Task: estimate the ML-r2SCAN+rVV10 result for Y3RuSb4 [P-42m].
Answer: E_coh per atom 4.77 eV/atom

Q: What does ML-r2SCAN+U shifted to the HSE06 gap give for Mg2MnO6W [P2_1/c]?
A: The zero-frequency electronic birefringence Δn(0) is 0.068.

Task: estimate the ML-DFT-r2SCAN result for MgFeCu4Ni3 [R3m].
Answer: interband part of Im ε(ω) at a photon energy of 3 eV 10.8

Task: estimate the ML-DFT-r2SCAN result for AsOsS [P2_1/c].
Answer: electron polaron binding energy 13 meV